Formula  Space group  Case  Method  Remark  Result
amorphous Si98La2 oxide  -  -  ML-r2SCAN+rVV10  a learned potential made the glass  ρ 2.3 g cm⁻³
K2CeUN4  P2/m  at 300 K  ML-r²SCAN  -  lattice thermal conductivity κ$_{pure}$ of isotopically pure material 6 W m⁻¹ K⁻¹